Values estimated by a neural network for real and hypothetical materials (not first-principles results)

Task: estimate the ML-r2SCAN and r2SCAN+rVV10 result for PuScNa₂S₄ in P2/m.
Answer: static dielectric constant ε0 14.8

Task: estimate the ML-r2SCAN result for the (11-20) SnZn₃Li₃ surface in R3m.
Answer: E_ads(H) from r2SCAN -0.29 eV

Q: What does ML-HSE06 give for a-Se₃₆As₂₆Te₁₇Si₁₅Sb₆ (remark: a learned potential made the glass)?
A: The predicted Eg excluding tail states is 2.00 eV.

Task: estimate the ML model of a learned potential result for a-Se₆₃As₂₂Ge₉Si₆.
Answer: density (d) 3.91 g cm⁻³